Output of a DFT surrogate

Formula  Space group  Functional  Elastic constant (C13) [GPa]
BaP$_{2}$Zn$_{2}$  P-3m1  ML-DFT-r2SCAN  35
BiO$_{10}$Sb$_{2}$VW  P2$_{1}$  ML-DFT-r2SCAN  28
Ag$_{7}$AlBa$_{8}$F$_{48}$  P2$_{1}$/m  ML-DFT-r2SCAN  28
Sr3Al3TaSi2O14  P321  ML-DFT-r2SCAN  71
BO$_{18}$P$_{6}$Rh  Fddd  ML-DFT-r2SCAN  24
FeO$_{6}$ReSb  P312  ML-r2SCAN+U  144
Ga$_{5}$Hf$_{2}$La$_{5}$Mg$_{4}$  P4/mmm  ML-DFT-r2SCAN  40
Hf$_{2}$P$_{9}$Y  R-3  ML-DFT-r2SCAN  53
Ag$_{4}$PdZr$_{5}$  P4/mmm  ML-DFT-r2SCAN  105
AlCu$_{6}$Ga$_{2}$  C2/m  ML-DFT-r2SCAN  90
CuLiSb  P6$_{3}$/mmc  ML-r2SCAN+rVV10  29
AlInMgY  Pmmm  ML-DFT-r2SCAN  35